These calculated values have been blurred a little, so none is exact

We ran approximate HSE06 hybrid DFT on migration of the Ta interstitial in orthorhombic YF₃ (q = +2, unpaired electrons: 1) and found that its ΔE_m ([0 1 0] direction) is 0.98 eV.